Neural-network predictions for materials that may not exist:

RbAu<sub>3</sub>Ge<sub>2</sub> [Pmmn, #59] was studied in ML-r2SCAN meta-GGA, where its v<sub>F</sub>,rms equals 6.5 ×10⁵ m/s. Within ML-r2SCAN meta-GGA, CoPdZn<sub>4</sub> [P2/m, #10] is found to have a spectral reflectance R(λ) at 450 nm of 53 %.